These calculated values have been blurred a little, so none is exact

formula  symmetry  system  functional  remark  three-dimensional migration energy [eV]
Si  -  diffusion of interstitial lithium, singly positive  approximate r2SCAN  -  0.59
Cu2O  Pn-3m  B migration by the interstitial mechanism, cuprite, charge +1  approximate r2SCAN  The r2SCAN search in the smaller supercell gave a path whose top lies 0.4 eV above this path's highest saddle in that same cell; At the lowest form or the saddle a carrier is only weakly bound, and spreads over much of the supercell; The lowest form's or the saddle's largest moves, in the smaller cell and then in HSE06, add up to over 0.8 Å, so HSE06's value is less sure  1.11